Sr3SbAs2F21 (Fdd2)
functional: ML-HSE
predicted smallest direct gap: 6.73 eV

NaCr3Te3 (P63/m)
functional: ML-r2SCAN+rVV10
predicted smallest direct gap: 0.59 eV

NaGaMo2O8 (P-1)
functional: ML-r²SCAN
predicted smallest direct gap: 4.01 eV

Tl3FeS3 (P21/c)
functional: ML-HSE
predicted smallest direct gap: 2.06 eV

MgCdCl4 (C2/m)
functional: ML-r2SCAN+rVV10
predicted smallest direct gap: 4.69 eV

Sr2VO4F (P21/c)
functional: ML-r²SCAN
predicted smallest direct gap: 4.42 eV

Cu2MgSi2P4 (I-4)
functional: ML-r2SCAN+rVV10
predicted smallest direct gap: 1.08 eV

Sb10H12La2O16 (P21/c)
functional: ML-r2SCAN+rVV10
predicted smallest direct gap: 3.08 eV

C7Y12ClNO6 (P-1)
functional: ML-HSE
predicted smallest direct gap: 1.22 eV

RbLi2Sb (Pmmn)
functional: ML-HSE
predicted smallest direct gap: 1.45 eV

niobium oxyphosphate (NbPO5) (C2/c)
functional: ML-r²SCAN
predicted smallest direct gap: 3.16 eV

SrZn2Se2S (Ima2)
functional: ML-HSE
predicted smallest direct gap: 2.78 eV

Ba3In3As5 (P-1)
functional: ML-HSE
predicted smallest direct gap: 1.18 eV

ZnIn2SnP4 (Pmn21)
functional: ML-HSE
predicted smallest direct gap: 1.49 eV

Rb2TaNb3O11 (P2)
functional: ML-r²SCAN
predicted smallest direct gap: 3.46 eV

Fr4OI2 (I4/mmm)
functional: ML-GW (G0W0@r2SCAN)
predicted smallest direct gap: 2.62 eV

Ge20H24Ni2Cl2O4S4 (P-1)
functional: ML-HSE
predicted smallest direct gap: 2.20 eV

Rb6Na3Mo5F26 (R-3)
functional: ML-HSE
predicted smallest direct gap: 1.94 eV

SrThBr6 (C2/m)
functional: ML-r2SCAN+rVV10
predicted smallest direct gap: 4.00 eV

La5Nb2O12 (C2/m)
functional: ML-r²SCAN
predicted smallest direct gap: 0.86 eV

CuRuO3 (P1)
functional: ML-HSEsol
predicted smallest direct gap: 1.41 eV

Fr6CrO5Br (I-4m2)
functional: ML-r2SCAN+U
predicted smallest direct gap: 0.59 eV

In4P2I3Br3 (I-4)
functional: ML-PBE0
predicted smallest direct gap: 2.75 eV

Y3SbSe3 (R3c)
functional: ML-r²SCAN
predicted smallest direct gap: 0.92 eV